Surrogate-model predictions

Q: What does ML-HSE06 give for the nearest-neighbour pair of the Al-on-Zn substitution and Mg at a site normally held by Ga in InGaZnO4 (P2/m) (an ordered alloy) (remark: shallow levels aren't counted)?
A: The transition level above valence band (+1/0) is 0.06 eV.

Task: estimate the surrogate HSE06 result for iron substituting for aluminum beside substitutional cadmium on the aluminum sublattice in alpha-Al2O3 (R-3c) (remark: shallow levels aren't counted).
Answer: (0/-1) level measured from the valence band maximum 1.69 eV

Q: What does ML-estimated HSE06 give for potassium at a gallium site beside iodine replacing a phosphorus atom in zinc-blende GaP (remark: shallow levels aren't counted)?
A: The ε(+2/+1) above the valence band maximum is 0.09 eV.

Task: estimate the ML-HSE06 result for the nearest-neighbour configuration of B on the Si sublattice and F occupying one Si site in 3C-SiC (remark: shallow levels aren't counted).
Answer: +2/+1 ionization level above the VBM 0.86 eV

Task: estimate the surrogate HSE06 result for the nearest-neighbour configuration of Fe at a site normally held by Ge and the As_O substitutional defect in quartz-type GeO2 (remark: shallow levels aren't counted).
Answer: energy of the +1/0 transition above the valence band top 2.64 eV

Task: estimate the surrogate HSE06 result for a nearest-neighbor pair of Mo replacing an Al atom and substitutional Ge on the Al sublattice in rhombohedral LaAlO3 (remark: shallow levels aren't counted).
Answer: E(+1/0) − E_VBM 4.77 eV

Q: What does ML-HSE06 give for a complex of substitutional Ga on the Sc sublattice and a Ni_Sc substitution in C-type Sc2O3 (remark: shallow levels aren't counted)?
A: The 0/-1 level relative to the VBM is 1.63 eV.

Task: estimate the ML-estimated HSE06 result for Nb on Zr's site next to Nb on Zr's site in baddeleyite (ZrO2) (remark: shallow levels aren't counted).
Answer: thermodynamic charge transition level (+1/0) from the valence band 3.78 eV